Compound & Space group & Functional & Width of the energy range where the principal components of Re ε differ in sign [eV] \\
\hline
orthorhombic Pd$_{8}$Ba$_{2}$As & Amm2 & ML-DFT (r2SCAN) & 0.000 \\
tetragonal CuIr$_{3}$Y$_{2}$Si$_{4}$ & P$\bar{4}$m2 & ML-DFT (r2SCAN) & 0.000 \\
Y3AgAl3Ge2 & P-62m & ML-DFT (r2SCAN) & 0.000 \\
tetragonal Sn$_{3}$Pd$_{4}$ScSr$_{2}$ & P$\bar{4}$m2 & ML-DFT (r2SCAN) & 0.000 \\
orthorhombic GaAu$_{2}$Ba & Pnma & ML-DFT (r2SCAN) & 0.000 \\
triclinic WNb$_{2}$Hf$_{2}$Ti$_{4}$ & P$\bar{1}$ & ML-DFT (r2SCAN) & 0.000 \\
orthorhombic Sn$_{2}$UHf$_{3}$N$_{4}$ & Pmma & ML-DFT (r2SCAN) & 0.184 \\
tetragonal Sn$_{3}$Ir$_{4}$Y$_{2}$As & P$\bar{4}$m2 & ML-DFT (r2SCAN) & 0.000 \\
La2AlGa7 & P-4m2 & ML-DFT (r2SCAN) & 0.000 \\
monoclinic GaPd$_{3}$Sc$_{3}$ & Pm & ML-DFT (r2SCAN) & 0.000 \\
orthorhombic TiTaB$_{3}$ & Cmcm & ML-DFT (r2SCAN) & 0.000 \\
orthorhombic Ga$_{4}$Ge & Imma & ML-DFT (r2SCAN) & 0.000 \\
monoclinic CrVHf$_{5}$N$_{7}$ & C2/m & ML-DFT (r2SCAN) & 0.000 \\
orthorhombic Ga$_{2}$CoU & Cmcm & ML-DFT (r2SCAN) & 0.000 \\
monoclinic Mg$_{4}$Ca$_{3}$Si$_{4}$ & C2/m & ML-DFT (r2SCAN) & 0.010 \\
tetragonal Y$_{5}$TeAsS$_{4}$ & I4$_{1}$/amd & ML-DFT (r2SCAN) & 0.001 \\
Ba2IrRh3Sn4 & P-4m2 & ML-DFT (r2SCAN) & 0.000 \\
rhombohedral AuPd$_{2}$Sc$_{4}$ & R$\bar{3}$m & ML-DFT (r2SCAN) & 0.000 \\
monoclinic Ga$_{2}$IrHg$_{2}$ & C2/c & ML-DFT (r2SCAN) & 0.000 \\
MgIr4Rh5 & P4/mmm & ML-DFT (r2SCAN) & 0.000 \\
rhombohedral RhIr$_{7}$Ti$_{2}$Zr$_{2}$Mg$_{4}$ & R3m & ML-DFT (r2SCAN) & 0.000 \\
tetragonal Ga$_{9}$Sc$_{2}$Zr & P4/mmm & ML-DFT (r2SCAN) & 0.000 \\
monoclinic Ba$_{4}$Ge$_{2}$Bi$_{5}$ & P2/m & ML-r²SCAN+rVV10 & 0.000 \\
CaLa3Hg4Pd3Au & Pm & ML-DFT (r2SCAN) & 0.000 \\
orthorhombic W$_{14}$VTc & Cmmm & ML-DFT (r2SCAN) & 0.000 \\
monoclinic GaNi$_{2}$Sr$_{8}$ & C2/m & ML-DFT (r2SCAN) & 0.000 \\
tetragonal Bi$_{3}$Pd$_{12}$V & P4/mmm & ML-DFT (r2SCAN) & 0.000 \\
orthorhombic Mg$_{2}$ZrY$_{2}$ & Immm & ML-DFT (r2SCAN) & 0.000 \\
tetragonal ScSr$_{2}$O$_{4}$ & I4/mmm & ML-DFT (r2SCAN) & 0.257 \\
BaPdGeSi2 & I4mm & ML-DFT (r2SCAN) & 0.000 \\
trigonal In$_{3}$Pd$_{4}$Sc$_{2}$ & P$\bar{3}$m1 & ML-DFT (r2SCAN) & 0.000 \\
CaLaCo2Ge4 & Amm2 & ML-DFT (r2SCAN) & 0.000 \\